Surrogate-model predictions

According to ML-estimated r²SCAN+rVV10, F-43m AlAs(110) on R-3m SrCN2(01-12) has a work of separation (WoS) of 1.25 J m-2.
According to ML-estimated r²SCAN+rVV10, SrAg5(10-10) [P6/mmm]/Cu3Sn(100) [Pmmn] has a work of separation (WoS) of 1.85 J m-2.